Approximate values from a learned model for materials that may not exist:

At the ML-HSE06 level, La4SeS2 (R-3m) shows an estimated band gap of 0.00 eV.